Rough figures, taken from calculations and perturbed at random

When a defect pair of the O self-interstitial and a Ti dopant on a Zr site in monoclinic ZrO2 is calculated with approximate hybrid DFT (HSE06) (remark: the host may rearrange around Ti_Zr(+2)), the binding energy for Fermi level at the host's own trapped hole's level (positive if bound) is 0.07 eV.
We ran approximate hybrid DFT (HSE06) on a defect pair of a F dopant on a N site and a F dopant on a N site in GaN and found that its binding energy for (F_N–F_N)^0 formed from F_N^0 + F_N^0 (positive if bound) is 1.44 eV.